Surrogate-model predictions

compound & functional & remark & result \\
\hline
Zr2Se(010) on top of Rb2TeCl6(111) & ML-estimated r2SCAN+rVV10 & this method failed a lab check: work of separation & ideal work of separation (W_sep) 1.8 J/m^2 \\
tetragonal zirconia-structured HfO2(001) with a CuPd(110) overlayer & ML-estimated r2SCAN+rVV10 & this method failed a lab check: a work of adhesion's change between two substrates & separation work 1.2 J/m^2 \\
I4/m Ta4N5(100) on P63/mmc Co(10-10) & ML-estimated r2SCAN+rVV10 & - & ideal work of separation (W_sep) 2.8 J/m^2 \\
P63mc InN(10-10) on I-42d MgGeAs2(100) & ML-estimated r2SCAN+rVV10 & - & ideal work of separation (W_sep) 1.6 J/m^2 \\